A fitted model's guesses for possibly hypothetical materials (not first-principles results).

ML-r²SCAN predicts that orthorhombic ScSbO2S (130) [Cmc2_1] has an IP of 5.41 eV.
ML-r2SCAN+rVV10 gives triclinic TiAl2Te5 [P-1] a heat of formation of -0.59 eV atom⁻¹.
ML-r2SCAN with HSE06 band edges predicts that the point defect In_Ti in monoclinic Ti4Ag2O9 [C2/m] (remark: further charges may be stable) has a (0/-1) acceptor level above the valence band of 0.73 eV.
ML-r2SCAN+rVV10 predicts that melt-quenched amorphous zinc titanium gallium oxide (Zn0.56Ti0.32Ga0.12O1.38) (remark: a learned potential made the glass) has an energy of formation ΔEf of -2.32 eV atom⁻¹.